- tetragonal LaYTa₂O₈ in I-4: ML-r2SCAN shifted to the HSE06 gap photovoltaic efficiency limit of a 0.5 μm film from direct optical transitions 0.1 %
- Ta2Rh3Co3 in Pmmm: ML-r2SCAN perceptual lightness L* 83.0
- tetragonal Ba₄Se₃S in I4/mmm: ML-r2SCAN+rVV10 single-crystal elastic constant C11 91 GPa
- monoclinic Sr₂Bi₂S₅ in C2/m: ML-r2SCAN+rVV10 VB1–VB2 splitting 0.583 eV
- CsCl-type TmTl (111)/hexagonal CaP (10-10) stack: ML-r2SCAN+rVV10 with HSE06 band edges (remark: this method failed a lab check; 4f levels left out) Schottky barrier height for holes 0.77 eV
- cubic In₁₇HgTe₄Se₁₄ in Fd-3m: ML-r2SCAN+rVV10 mass per unit volume 6.33 g/cm³
- tetragonal Ca₃Si₂Te₇ in I-42d: ML-r2SCAN+rVV10 atomisation energy per atom 3.72 eV atom⁻¹
- triclinic Na₁₄Ac₁₃F₅₃ in P1: ML-r2SCAN0 magnetic moment per atom 0.000 μ_B/atom
- orthorhombic Y₂PtSb in Pnma: ML-r2SCAN+rVV10 single-crystal elastic constant C66 48.5 GPa
- tetragonal Nb₄GaZn in P4/mcc: ML-r2SCAN single-crystal elastic constant C44 116.2 GPa
- RbBr in Fm-3m: ML-r2SCAN + SOC r2SCAN Eg w/ SOC 4.83 eV
- orthorhombic La₂Au₃ in Cmce: ML-r2SCAN imaginary dielectric function ε2 (interband only) at 3 eV 7.12